Within ML-r2SCAN with HSE06 band edges, BAs(001) contacted by Cu2Sb (remark: this method failed a lab check) is found to have an n-SBH of 1.33 eV.
Within ML-r2SCAN+rVV10, LaZnSbTe (space group P-3m1) is found to have a Drude plasma frequency of 0.72 eV.
La6Mg3Zn3B4S17 (space group P21/m) was studied in an ML model of an optimally tuned hybrid with spin-orbit coupling, where its predicted energy band gap equals 1.43 eV.
K2HgSiTe4(2 1 3) surface (space group I-42m) (from the bulk band edges) was studied in ML-HSE06, where its valence band maximum below the vacuum level equals 4.92 eV.
the In0.3125Ga0.6875As0.1875Sb0.8125–AlAs1−xSbx (x = 0.8125) heterointerface on In0.9375Ga0.0625P(001) was studied in ML-HSE06 with spin–orbit coupling (remark: this method failed a lab check), where its conduction band discontinuity ΔEc (positive if higher in AlAs0.1875Sb0.8125) equals 0.21 eV.
Within ML-r2SCAN+U and HSE06, Ca2V2CuWO9 (space group P-1) is found to have a static εr of 36.6.
Within ML-r2SCAN with hybrid band edges, P0.8Si0.2O2.06N0.23/SiGe (remark: a learned potential made the glass; this method failed a lab check) is found to have a conduction band offset (P0.8Si0.2O2.06N0.23 minus SiGe) of 3.96 eV.
Bi3Se2(1 0 0) surface (space group I4/mmm) was studied in an ML model of the study of adsorption in HSE06 (starting from r2SCAN+rVV10's structures), where its O adsorption energy (HSE06) equals 1.16 eV.
R-3c Al2O3(0001) on Pm-3m CsPbF3(100) was studied in ML-r2SCAN+rVV10 (remark: this method failed a lab check), where its work of interfacial separation equals 1.41 J/m².
Within ML-r2SCAN+rVV10, a film of Cu(111) on Pb2ZrTiO6(110) [perovskite (100)] (remark: this method failed a lab check) is found to have a work of interfacial separation of 1.20 J/m².
SrAg3Au2(10-10) surface (space group P6/mmm) was studied in ML-r2SCAN, where its work function Φ equals 3.13 eV.
ScCo2Si(1 0 0) surface (space group Pnma) was studied in an ML model of the study of adsorption in HSE06+D4 (starting from r2SCAN's structures), where its energy of adsorption of CO from the D4-corrected HSE06 hybrid functional equals -2.73 eV.
Mn3IrC (space group Pm-3m) was studied in ML-PBEsol, where its resistivity ρ at 300 K equals 61 μΩ·cm.
Within ML-HSE06, S on the Zr site (SZr) in RbZr7HPt14S43 (space group C2/c) (remark: further charges may be stable) is found to have a transition level ε(+/0) measured from the VBM of 0.43 eV.
Nb in Pd at 600 K was studied in ML-r2SCAN, where its grain boundary segregation free energy equals -0.09 eV.
the β-(AlxIn1−x)2O3 (x = 0.75)–β-AlInxGa1−xO3 (x = 0.5) heterointerface on β-Al0.5Ga1.5O3(010) was studied in an ML model of a dielectric-dependent hybrid with spin–orbit coupling (remark: this method failed a lab check), where its conduction band discontinuity ΔEc (positive if higher in β-AlIn0.5Ga0.5O3) equals -0.82 eV.
Within ML-r2SCAN, a single palladium impurity atom in face-centered cubic Zr is found to have a heat of solution with respect to the pure elemental solute of -0.72 eV.
Within ML-r2SCAN, HfGe4BiIr6Pt7 (space group I4mm) is found to have a Drude plasma frequency of 3.26 eV.
a Ru(10-10) contact to WSi2N4 monolayer was studied in ML-r2SCAN+rVV10 with HSE06 band edges (remark: this method failed a lab check), where its n-SBH equals 0.64 eV.
Si29Te60S11 glass was studied in ML-r2SCAN+rVV10 (remark: a learned potential made the glass), where its ρ equals 4.18 g/cm^3.
Within ML-r2SCAN with HSE06's shift, amorphous germanium hafnium oxynitride (Hf/(Ge+Hf) = 0.27, N/(N+O) = 0.5) (remark: a learned potential made the glass; this method failed a lab check) is found to have a predicted Tauc gap of 3.39 eV.
Within ML-r2SCAN, Si0.98Sc0.02O1.101N0.593 glass (remark: a learned potential made the glass) is found to have a predicted band gap including tail states of 3.37 eV.
Within ML-r2SCAN, LiRhGeO4 (space group Imma) is found to have a predicted energy band gap of 2.00 eV.
Within ML-r2SCAN, NdCo3Ga2 (space group P6/mmm) (remark: 4f levels left out) is found to have a predicted energy band gap of 0.00 eV.
An As monovacancy (VAs) in TeAs4P4Se3 (space group C2221) was studied in ML-HSE06 (remark: further charges may be stable), where its transition level ε(+/0) measured from the VBM equals 0.43 eV.
the Ru host with Hf solute at T = 450 K was studied in ML-r2SCAN, where its grain boundary segregation free energy equals -0.49 eV.
Within ML-r2SCAN+rVV10 with HSE06 band edges, Li(110) on top of MgWO4(010) is found to have an n-SBH of 0.42 eV.
Within ML-r2SCAN+rVV10, ZnIn2SnAs4 (space group I-42m) is found to have a CBM effective mass of 0.050 m₀.
Within ML-r2SCAN, Ag8Pt2Te(1 0 1) surface (space group C2/m) is found to have a surface formation energy of 0.85 J/m².
Within ML-r2SCAN+rVV10, a film of Ca2Sn(001) on Ni3Si(100) (remark: this method failed a lab check) is found to have a work of interfacial separation of 2.64 J/m².
Within ML-r2SCAN+U, Li4Ni3Nb3Sb2O16 (space group C2/m) is found to have a predicted energy band gap of 0.21 eV.
Within ML-r2SCAN+U+rVV10, Be4Al5V3O16 (space group P-1) is found to have a predicted energy band gap of 1.39 eV.